Estimates, from a fitted model

Columns: ML-estimated highest Raman-active frequency [THz]; ML-estimated Debye temperature θ_D [K]
BeGeS4Tl2, 17.2 192
LiSmS2, 9.25 309
Ba3O6RbTa, 22.1 262
RuLa2, 5.12 154
HfO14Sn3Tb4, 22.7 480
RhSi2, 10.4 391
Cr0.95Bi0.05S2, 12.7 358
Co3NdO6, 21.6 438
Zn0.138Co0.782Ti2S4, 12.0 416
AlClO4, 31.9 396
Li2ZrTe3Se3, 8.91 209
P2_1/c H2MnO8S2, 66.8 376
NbRhTe4, 7.66 188
HfLuNi4, 9.37 321
dichlorine tetroxide (Cl2O4), 33.3 190
CdKO6RuV, 27.2 335
O12P3Ti2, 38.2 575
H2Mo2NaO8, 55.5 329
Al0.8544Mg0.0356B2, 29.4 894
Ba2FeO5Sc, 21.7 401
As2Pt3S8, 13.1 192
Co2Li3S6Ta, 13.1 305
FeO6Tb3, 19.8 427
La4Ni2O14SiZr2, 24.8 468